A fitted model's guesses.

[ML-r²SCAN+rVV10] cubic C (110)/tetragonal Pd₄S (110) interface: shortest distance across = 2.01 Å
[ML-r²SCAN+rVV10] C₆H₅AsTe₂S₂ (space group P-1): transverse sound speed = 1.45 km/s
[ML-r²SCAN] CaHPtAl₂ (space group P4/nmm): highest plasma frequency = 5.93 eV
[ML-r²SCAN] Cu₂Pt₄Co₃ (space group C2/m): elastic constant (C12) = 177 GPa
[ML-r²SCAN] AgSiAsS (space group R3m): widest phonon gap = 81 cm-1
[ML-r²SCAN] LaCr₄S₈ (space group P-1): largest atomic moment = 2.85 μB
[ML-r²SCAN+U] KNiMnNbO₆ (space group P6₃22): magnetic moment = 0.001 μB/atom
[ML-r²SCAN] Y2CoAl8 (space group P4/mmm): reflectance (550 nm) = 56.0 %